Calculated results with some random noise added

approximate HSE06 run on zinc-blende InP (F-43m), vacancy left by a missing P atom as a nearest neighbour of one S atom in place of a host P atom (remark: at or just beyond a band edge in HSE06) finished: ε(+4/+2) measured down from the conduction band edge = 1.4 eV
approximate HSE06 run on cassiterite (SnO2), nearest-neighbour pair of the F-on-O substitution and a single Sb atom replacing Sn (remark: at or just beyond a band edge in HSE06) finished: +2/0 level below the conduction band minimum = -0.17 eV
approximate HSE06 run on wurtzite GaN, O_N-Si_Ga pair finished: +2/0 transition level relative to the CBM (downward) = -0.14 eV
approximate HSE06 run on wurtzite AlN, single Si atom replacing Al in the first coordination shell of B substituting for Al finished: transition level below conduction band (+2/+1) = 5.39 eV